Surrogate-model predictions

We ran surrogate r2SCAN+rVV10 on Ba2BiSbO6 (10-14) (R-3) on a NaBr (110) (Fm-3m) substrate and found that its work of separation (WoS) is 0.6 J/m2.